{"formula": "SiO₂/HfO₂ (amorphous, dipole layer: Ho oxide, cation dose: 3.6×10¹⁴/cm²)", "xc": "ML-r2SCAN meta-GGA", "remark": "a learned potential made the glass; this method failed a lab check; the HfO2 is largely crystalline", "threshold voltage shift [V]": -0.340}
{"formula": "SiO₂/HfO₂ (amorphous, oxide dipole layer with Zr/Y = 75/25)", "xc": "ML-r2SCAN meta-GGA", "remark": "a learned potential made the glass; this method failed a lab check; the HfO2 is largely crystalline", "threshold voltage shift [V]": -0.152}
{"formula": "amorphous SiO2/HfO2 with an oxide layer of 50% Sc and 50% Tc", "xc": "ML-r2SCAN meta-GGA", "remark": "a learned potential made the glass; this method failed a lab check; the HfO2 is largely crystalline", "threshold voltage shift [V]": -0.217}
{"formula": "SiO₂/HfO₂ (amorphous, oxide dipole layer with Mo/Pr = 50/50)", "xc": "ML-r2SCAN meta-GGA", "remark": "a learned potential made the glass; this method failed a lab check; the HfO2 is largely crystalline", "threshold voltage shift [V]": -0.401}
{"formula": "amorphous SiO2/HfO2 with an oxide layer of 75% Al and 25% Ba", "xc": "ML-r2SCAN meta-GGA", "remark": "a learned potential made the glass; this method failed a lab check; the HfO2 is largely crystalline", "threshold voltage shift [V]": -0.402}
{"formula": "SiO₂/HfO₂ (amorphous, oxide dipole layer with Ti/V = 75/25)", "xc": "ML-r2SCAN meta-GGA", "remark": "a learned potential made the glass; this method failed a lab check; the HfO2 is largely crystalline", "threshold voltage shift [V]": -0.172}
{"formula": "amorphous SiO2/HfO2 with an oxide layer of 75% Ta and 25% La", "xc": "ML-r2SCAN meta-GGA", "remark": "a learned potential made the glass; this method failed a lab check; the HfO2 is largely crystalline", "threshold voltage shift [V]": -0.264}
{"formula": "amorphous SiO2/HfO2 with an oxide layer of 50% Ca and 50% Ga", "xc": "ML-r2SCAN meta-GGA", "remark": "a learned potential made the glass; this method failed a lab check; the HfO2 is largely crystalline", "threshold voltage shift [V]": -0.456}
{"formula": "SiO₂/HfO₂ (amorphous, oxide dipole layer with Cs/Gd = 75/25)", "xc": "ML-r2SCAN meta-GGA", "remark": "a learned potential made the glass; this method failed a lab check; the HfO2 is largely crystalline", "threshold voltage shift [V]": -1.772}
{"formula": "SiO₂/HfO₂ (amorphous, oxide dipole layer with Ga/Sm = 50/50)", "xc": "ML-r2SCAN meta-GGA", "remark": "a learned potential made the glass; this method failed a lab check; the HfO2 is largely crystalline", "threshold voltage shift [V]": -0.249}
{"formula": "SiO₂/HfO₂ (amorphous, oxide dipole layer with V/Dy = 75/25)", "xc": "ML-r2SCAN meta-GGA", "remark": "a learned potential made the glass; this method failed a lab check; the HfO2 is largely crystalline", "threshold voltage shift [V]": -0.215}
{"formula": "SiO₂/HfO₂ (amorphous, oxide dipole layer with Pa/Pr = 75/25)", "xc": "ML-r2SCAN meta-GGA", "remark": "a learned potential made the glass; this method failed a lab check; the HfO2 is largely crystalline", "threshold voltage shift [V]": -0.238}